Machine-learning estimates, not calculations

{"formula": "4H-SiC", "case": "complex of B substituting for Si and Sb replacing a Si atom", "xc": "ML-HSE06", "neutral complex dissociation energy [eV]": 3.46}
{"formula": "silicon", "case": "complex of an extra, interstitial Cu atom and a Li atom at an interstitial site", "xc": "surrogate HSE06", "binding energy of the +2 complex [eV]": -0.23}
{"formula": "α-Al2O3", "case": "nearest-neighbor pair of Si on the Al site and Be on the Al site", "xc": "surrogate HSE06", "binding energy (positive if they attract) (Be_Al(-1) + Si_Al(+1) → Be_Al–Si_Al(0)) [eV]": 0.64}
{"formula": "monoclinic ZrO2", "case": "Mg replacing a Zr atom next to an Y atom occupying a Zr site", "xc": "ML-estimated HSE06", "energy released by the reaction Mg_Zr(-2) + Y_Zr(-1) → Mg_Zr–Y_Zr(-3) [eV]": -0.25}
{"formula": "Ge-I", "case": "nearest-neighbor pair of a Te atom occupying a Ge site and Be on the Ge site", "xc": "ML-HSE06", "binding energy (positive if they attract) (Fermi level at the conduction band's bottom) [eV]": 1.35}
{"formula": "monoclinic HfO2", "case": "Na on Hf's site next to interstitial N", "xc": "ML-estimated HSE06", "binding energy (Fermi level at the host's own trapped hole's level) [eV]": 1.1}
{"formula": "alpha-quartz SiO2", "case": "Cd_Si-Ga_Si pair", "xc": "ML-HSE06", "binding energy in the neutral charge state [eV]": 1.29}
{"formula": "wurtzite ZnO", "sg": "P63mc", "case": "La_Zn substitution next to a La_Zn substitution", "xc": "estimated HSE06", "binding energy of the pair in charge state +1 [eV]": -0.34}